Surrogate-model predictions

{"formula": "fcc Th(100) grown on hexagonal HfB2(11-20)", "xc": "ML-estimated r2SCAN+rVV10", "W_sep [J/m²]": 3.95}
{"formula": "I4/mcm BaTe2(101) on P21/c Ba2TiO4(010)", "xc": "ML-estimated r2SCAN+rVV10", "W_sep [J/m²]": 0.6}
{"formula": "hexagonal MoN(10-10) grown on monoclinic BiSe2(100)", "xc": "ML-estimated r2SCAN+rVV10", "remark": "this method failed a lab check: work of separation", "W_sep [J/m²]": 1.73}
{"formula": "RuAl(110) on OsO2(110) (rutile structure)", "xc": "ML-estimated r2SCAN+rVV10", "remark": "this method has passed no lab check, and failed one on pairs that react", "W_sep [J/m²]": 2.78}
{"formula": "cubic Yb(100) grown on orthorhombic SrBi2Ta2O9(100)", "xc": "ML-estimated r2SCAN+rVV10", "remark": "this method failed a lab check: work of separation", "W_sep [J/m²]": 2.54}
{"formula": "Pnnm NiSb2(101) on Fd-3m LuIr2(111)", "xc": "ML-estimated r2SCAN+rVV10", "W_sep [J/m²]": 2.48}
{"formula": "tetragonal MoSi2(001) grown on rhombohedral CsICl2(01-12)", "xc": "ML-estimated r2SCAN+rVV10", "remark": "this method failed a lab check: work of separation", "W_sep [J/m²]": 1.21}
{"formula": "cubic CoGa(110) grown on tetragonal MoSi2(110)", "xc": "ML-estimated r2SCAN+rVV10", "W_sep [J/m²]": 3.62}
{"formula": "L12 ScRh3(100) grown on tetragonal BaTe3(001)", "xc": "ML-estimated r2SCAN+rVV10", "remark": "this method failed a lab check: work of separation", "W_sep [J/m²]": 2.5}
{"formula": "trigonal Li2CeN2(0001) grown on cubic SiC2N4(111)", "xc": "ML-estimated r2SCAN+rVV10", "W_sep [J/m²]": 1.47}
{"formula": "Td-WTe2(001) grown on cubic V3Sn(111)", "xc": "ML-estimated r2SCAN+rVV10", "W_sep [J/m²]": 1.85}
{"formula": "cubic YH2(111) grown on cubic Pd3Sn(111)", "xc": "ML-estimated r2SCAN+rVV10", "W_sep [J/m²]": 2.19}